A fitted model's guesses for possibly hypothetical materials (not first-principles results).

Calculations on the Cs2ZrSe3(100) surface (space group C2/m) with ML-r2SCAN+rVV10 yield a VBM depth below vacuum of 3.2 eV.
With ML-HSE06, we obtain for Ba2CaMgCr2F14 (space group C2/c) an ε∞ of 2.3.
With ML-r2SCAN+rVV10 with HSE06 band edges, we obtain for TiN(110)/SnS monolayer (remark: this method failed a lab check) a φBn of 1.1 eV.
Calculations on the YCu5Al7(010) surface (space group Imm2) with ML-r2SCAN yield a surface energy per unit area of 1.4 J/m2.
Calculations on Sr6AlAgO9 (space group R3) with ML-GW (G0W0@r2SCAN) yield a predicted energy band gap of 2.7 eV.
Calculations on Na2HgTe2 (space group Ibam) with ML-r2SCAN yield an effective mass of holes of 0.8 m_e.
Calculations on a Zn dopant on a Ga site in gallium phosphide (space group F-43m) with ML-DD-RSH-CAM (remark: further charges may be stable) yield a donor level (0/1+) above Ev of 0.0 eV.
Calculations on the (10-11) surface of Y2Rh3Ge (space group P63/mmc) with ML-r2SCAN+rVV10 yield a workfunction of 3.2 eV.
With ML-r2SCAN+U, we obtain for Ba2FeO3Br (space group P4/nmm) (for T = 300 K) an isotope-pure lattice thermal conductivity (LTC) of 3 W/m·K.
With ML-r2SCAN with hybrid band edges, we obtain for a WSe2 monolayer channel with an a-GaO0.91N0.39 dielectric (remark: a learned potential made the glass; this method failed a lab check) an Ec(Ga1O0.91N0.39) - Ec(WSe2) of -0.6 eV.
Calculations on YPtSb(110) (F-43m) deposited on LaOF(100) (P4/nmm) with ML-r2SCAN+rVV10 (remark: this method failed a lab check) yield a work of separation W_sep of 1.2 J/m2.
With ML-r2SCAN, we obtain for Zr5TaC4N2 (space group I4/mmm) a predicted energy band gap of 0.0 eV.
With ML-r2SCAN+rVV10, we obtain for C4H10BClN2O (space group P-1) a shear modulus μ of 6 GPa.
With ML-r2SCAN with HSE06 band edges, we obtain for a Si dopant on a Ga site in ordered In1.5Ga0.5O3 (space group Ia-3) (under the most favorable growth conditions for the defect) (remark: further charges may be stable) an E_form (EF at midgap) of -0.2 eV.
Calculations on non-crystalline Y0.85Pb0.15O1.43 with ML-r2SCAN (remark: a learned potential made the glass) yield a static relative permittivity of 19.
Calculations on K3Ir2H9 (space group P63/mmc) with ML-r2SCAN yield an effective mass of holes of 21 m_e.
Calculations on Eu2HoTaO6 (space group P21/c) with ML-r2SCAN+rVV10 yield an effective mass of holes of 28 m_e.
Calculations on the Ca3Ga2O6(211) surface (space group I4/mmm) with ML-r2SCAN yield an O adsorption energy (r2SCAN) of 1.7 eV.
Calculations on non-crystalline Al0.48Y0.36Si0.16O1.58 with ML-r2SCAN (remark: a learned potential made the glass) yield an energy of formation per atom of -3.4 eV/atom.
With ML-r2SCAN, we obtain for a film of Pt3Ca on a-Al2O3 (remark: a learned potential made the glass; this method failed a lab check) an effective gate work function φm,eff of 3.9 eV.
Calculations on CrB3 (space group R-3m) with ML-r2SCAN yield a predicted energy band gap of 0.0 eV.
Calculations on the AlCrN2(10-14) surface (space group R-3m) (from the bulk band edges) with ML-r2SCAN yield a VBM depth below vacuum of 4.3 eV.
Calculations on a single Au ↔ Al site swap in YAuAl (space group Pnma) (charge: 0) with ML-r2SCAN yield a swap energy ΔE_swap for two nearby atoms of 0.9 eV.
With ML-r2SCAN+rVV10, we obtain for the Sb(0001)/Sr-terminated SrZrO3(101) interface (remark: this method failed a lab check) a work of separation W_sep of 0.4 J/m2.
With ML-r2SCAN, we obtain for ErCrO4 (space group I-4) a B0 of 125 GPa.
Calculations on Sr3CaSe4 (space group Cmmm) with ML-r2SCAN+rVV10 yield an electron effective mass of 0.4 m_e.
With ML-r2SCAN, we obtain for amorphous Si81Y14Al5 oxide (remark: a learned potential made the glass) a predicted electronic band gap taking tail states into account of 4.9 eV.
Calculations on La3Rh7Pt2 (space group R-3m) with ML-r2SCAN yield a plasma energy ħω_p of 3.1 eV.
With an ML model of a dielectric-dependent hybrid + SOC, we obtain for the junction between β-Al0.25Ga1.75O3 and β-Al0.5In0.5GaO3, pseudomorphic on β-Al0.25In0.25Ga1.5O3(010) (remark: this method failed a lab check) an Ev(β-Al0.25Ga1.75O3) - Ev(β-Al0.5In0.5GaO3) of -0.2 eV.
With ML-r2SCAN, we obtain for YCu2GaSi (space group P4/nmm) a shear modulus μ of 63 GPa.
With ML-r2SCAN, we obtain for Ba2SmMgN3 (space group Cm) an enthalpy of formation of -0.9 eV/atom.
With ML-r2SCAN, we obtain for non-crystalline Y0.42Al0.33Si0.25O1.63 (remark: a learned potential made the glass) an energy of formation per atom of -3.4 eV/atom.